crystal, symmetry, system, functional, remark, ionisation energy [eV]
NiMg3O4, No. 139, (100)-oriented surface, ML-r2SCAN+U, -, 5.02
VLi3Se2S2, No. 35, (001)-oriented surface, ML-DFT (r2SCAN), -, 5.73
BiGeTe2I, C2/m, (201) surface, ML-r2SCAN+D4, -, 5.33
WYBaCsO6, No. 6, (101)-oriented surface, ML-DFT (r2SCAN), -, 4.06
wurtzite-derived Mg2PN3, -, (100)-oriented surface, ML-DFT (r2SCAN), -, 3.81
KCuMoS4, I-4, (110) surface, ML-DFT (r2SCAN), -, 5.37
NaSbTeO6, No. 163, (10-12)-oriented surface, ML-DFT (r2SCAN), -, 7.23
GaSnS2, No. 62, (001)-oriented surface, ML-r2SCAN+rVV10, -, 5.47
TbCsS2, No. 194, (0001)-oriented surface, ML-r2SCAN+rVV10, 4f levels left out, 1.89
ordered Hf0.5Ti0.5O2, No. 109, (105)-oriented surface, ML-DFT (r2SCAN), -, 7.64
SiSe2O8, No. 2, (101)-oriented surface, ML-DFT (r2SCAN), -, 9.08
ordered Ba0.5Sr0.5MgTaN3, No. 13, (110)-oriented surface, ML-DFT (r2SCAN), -, 3.04